crystal; symmetry; functional; remark; result
a-Mg0.34Si0.32Ti0.23Ta0.11O1.715; -; an ML model of a learned potential; -; mass per unit volume 3.72 g/cm³
Sn(100) on NbN(110) (rock salt structure); -; ML-r2SCAN+rVV10; this method failed a lab check; interfacial cleavage energy 2.03 J m⁻²
Zr14.2Hf13.1Bi7.3O65.5 glass; -; ML-r2SCAN with HSE06's shift; "a learned potential made the glass; this method failed a lab check"; predicted optical band gap (Tauc) 4.18 eV
Ti4NbPt5; P4/mmm, tetragonal; ML-DFT-r2SCAN; -; predicted bandgap energy 0.00 eV
AlN(0001) with a TiSb2 overlayer; -; ML-r2SCAN with HSE06 band edges; this method failed a lab check; n-type barrier height 2.17 eV
TiRu(110) deposited on TiC(100); -; ML-r2SCAN+rVV10; this method failed a lab check; work of separation (WoS) 4.00 J m⁻²
BaBr2(100) deposited on BeO(0001)A; -; ML-r2SCAN+rVV10; this method failed a lab check; work of separation (WoS) 0.83 J m⁻²
AgSiF6; P-1, triclinic; ML-DFT-HSE06; -; optical dielectric constant 2.43
Cr3NiPd3As4; Pm, monoclinic; ML-DFT-HSE06; -; predicted bandgap energy 0.00 eV
SrKScF6; P-31c, trigonal; ML-DFT-HSE06; -; optical dielectric constant 1.91
KTa0.75Nb0.25O3/KNb0.75Sb0.25O3 heterostructure, pseudomorphic on LaScO3(001); -; an ML model of a dielectric-dependent hybrid with spin–orbit coupling; this method failed a lab check; VBO (KTa0.75Nb0.25O3 − KNb0.75Sb0.25O3) 0.08 eV
Sr2ScTaO6; P1, triclinic; ML-DFT-r2SCAN; -; optical dielectric constant 4.26